Learned estimates of DFT results for possibly hypothetical materials (not calculations):

[ML-r2SCAN] SiGe2O6 [Pmn21]: electronic contribution to the dielectric constant from r2SCAN = 3.38
[ML-r2SCAN] Ag2GaScS4 [I-4]: electronic contribution to the dielectric constant from r2SCAN = 6.08